P-31m CaSb2O6(11-20) on P42/mnm MgF2(100) was studied in ML-r2SCAN+rVV10 with HSE06 band edges, where its ΔE_v (film relative to the substrate) equals 1.96 eV.
Within ML-r²SCAN, K2SrCd2O4 [C2/m] is found to have an effective mass of electrons of 0.42 m₀.